- Nb2O5 [C2/m]: ML-r²SCAN+rVV10 shifted to the HSE06 gap refractive index at 589 nm (along c) 2.19